# Machine-learning estimates for possibly hypothetical materials (not first-principles results)

formula	symmetry	theory	interband ε2 (0.75 eV)
Li2Mg11In3GaAg3	C222, #21	ML-r2SCAN meta-GGA	72